Estimates for ideal, clean interfaces

compound  method  remark  work of separation [J m⁻²]
hexagonal Pd2Si (11-21)/hexagonal Re (0001) junction  ML-predicted r2SCAN+rVV10  -  4.21
Ir (001)–molybdenum disilicide-structured WSi2 (101) interface  ML-predicted r2SCAN+rVV10  this method has passed no lab check, and failed one on pairs that react  5.07
cubic SrO (100)/NaCl-type NaH (100) junction  ML-predicted r2SCAN+rVV10  -  0.38
tetragonal NbAs (001)/cubic FeNi3 (110) junction  ML-predicted r2SCAN+rVV10  -  5.29
tetragonal Ba2Nb5O9 (001)/rhombohedral KNdS2 (0001) junction  ML-predicted r2SCAN+rVV10  this method failed a lab check: work of separation  0.58
tetragonal Zr2Si (001)/orthorhombic NiGe (001) junction  ML-predicted r2SCAN+rVV10  -  3.56
B2 YAg (100)/fcc Cu (111) junction  ML-predicted r2SCAN+rVV10  -  2.96
Pm-3m ErMg(110) on Pnma BaI2(100)  ML-predicted r2SCAN+rVV10  this method failed a lab check: work of separation  0.79
cubic ScN (100)/CaFe2O4-type SrIn2O4 (001) junction  ML-predicted r2SCAN+rVV10  -  2.17
Pnma LaFeO3(100) on F-43m InSb(110)  ML-predicted r2SCAN+rVV10  -  0.74
rhombohedral TiNb3O6 (10-11)/tetragonal CuGaSe2 (110) junction  ML-predicted r2SCAN+rVV10  -  0.93
fluorite-type DyH2 (111)/marcasite-type NiSb2 (010) junction  ML-predicted r2SCAN+rVV10  -  1.46
TaN (10-11) (P-62m)/cubic ScPt (110) junction  ML-predicted r2SCAN+rVV10  -  2.97
Rh (001)–Y-terminated aluminium diboride-structured YB2 (0001) interface  ML-predicted r2SCAN+rVV10  this method has passed no lab check, and failed one on pairs that react  4.73
hexagonal Hf5Si3 (10-10)/monoclinic Ni3Sn4 (100) junction  ML-predicted r2SCAN+rVV10  -  3.96
hexagonal Hf3Al3C5 (0001)/hexagonal perovskite Ba5Nb4O15 (0001) junction  ML-predicted r2SCAN+rVV10  this method failed a lab check: work of separation  2.13
hexagonal V2AlC (0001)/spinel ZnCr2O4 (111) junction  ML-predicted r2SCAN+rVV10  this method failed a lab check: work of separation  2.94
pyrite-type PdSb2 (111)/CsCl-type TmTl (111) junction  ML-predicted r2SCAN+rVV10  -  2.72
C49 ZrSi2 (010)/spinel ZnCr2O4 (100) junction  ML-predicted r2SCAN+rVV10  this method failed a lab check: work of separation  2.96
tetragonal NbPd3 (001)/cubic FeSi (100) junction  ML-predicted r2SCAN+rVV10  this method failed a lab check: work of separation  4.62
Zn (0001)–monazite-structured LaPO4 (001) interface  ML-predicted r2SCAN+rVV10  this method failed a lab check: a work of adhesion's change between two substrates  0.45
P3121 GaPO4(10-12) on F-43m BeS(110)  ML-predicted r2SCAN+rVV10  -  1.07
hexagonal MnSb (10-11)/trigonal La2O2S (0001) junction  ML-predicted r2SCAN+rVV10  this method failed a lab check: work of separation  1.05
tetragonal NbAs (001)/trigonal GeO2 (10-10) junction  ML-predicted r2SCAN+rVV10  this method failed a lab check: work of separation  3.76